ML-r²SCAN gives CoCr₂O₆H (space group Pmn2₁, no. 31) a B0 of 214 GPa.
ML-r²SCAN with HSE06 band edges gives a Tl/GaN(000-1) stack (remark: this method failed a lab check) an n-type barrier height of 2.28 eV.
ML-r²SCAN+rVV10 predicts that I-42m Cu2ZnSiTe4(110) on R-3m SrCN2(11-20) (remark: this method failed a lab check) has a separation work of 0.66 J/m2.
ML-r²SCAN+U+rVV10 predicts that the (0001) surface of NiFe2Br6Cl2 (space group P-3) (from the bulk band edges) has an IP of 7.46 eV.
ML-r²SCAN+rVV10 with HSE06 band edges predicts that a tellurium vacancy in Be₄TeS₃ (space group R3m, no. 160) (in the growth regime where the defect forms most readily) (remark: further charges may be stable) has a defect formation energy with EF halfway between the VBM and CBM of 1.76 eV.
ML-r²SCAN+rVV10 with HSE06 band edges gives a Fm-3m BaF₂(111)/R-3m Bi₄Te₃(10-14) stack a valence band step from Bi₄Te₃ to BaF₂ of -5.19 eV.
ML-r²SCAN gives glassy SiLaTaOx (Si:La:Ta = 62:29:9) (remark: a learned potential made the glass) a formation energy of -3.16 eV/atom.
ML-r²SCAN predicts that Rh₄Ni₃Ga₅AlLa₂ (space group P-4m2, no. 115) has a B0 of 134 GPa.